Calculated results with some random noise added

Task: estimate the approximate HSE06 result for the S-In pair (S_{O}–In_{Zn}) in B4 zinc(II) oxide.
Answer: complex binding energy (energy released on pairing) for (In_{Zn}–S_{O})⁺ from In_{Zn}⁺ + S_{O}⁰ 0.11 eV

Task: estimate the approximate HSE06 result for O on C's site next to S on C's site in C (Fd-3m) (remark: O_C–S_C(0) has rearranged away from the named sites).
Answer: complex binding energy (energy released on pairing) for EF at midgap 5.28 eV

Task: estimate the approximate HSE06 result for the Li-Cd pair (Liᵢ–Cd_{Ga}) in α-gallium(III) nitride.
Answer: complex binding energy (energy released on pairing) for (Cd_{Ga}–Liᵢ)⁰ from Cd_{Ga}⁻ + Liᵢ⁺ 0.52 eV

Q: What does approximate HSE06 give for the Nb-Ba pair (Nb_{Hf}–Ba_{Hf}) in monoclinic hafnium dioxide (P2₁/c) (remark: the host may rearrange around Ba_Hf(0))?
A: The complex binding energy (energy released on pairing) for neutral defects is 3.45 eV.